compound  space group  method  result
GaGe3C3N  Cmcm  ML-r²SCAN  volume per atom 12.4 A^3/atom
Ca2MgBSe3F3  Pnma  ML-r²SCAN  predicted volume deformation potential of the minimum direct band gap 0.17 eV
ZnV5(PO4)4  C2/m  ML-r2SCAN+U  v_m 4.13 km s⁻¹
Y2Ni16Zn  R3m  ML-r²SCAN  lowest Drude plasma frequency 2.81 eV